# Properties predicted by machine learning for known or invented materials (not simulated directly)

Formula	Space group	Functional	Specific surface energy [J/m^2]
(010)-oriented orthorhombic AgB₅Nb₄O₁₈ surface	Pmc2₁	ML-r²SCAN	0.68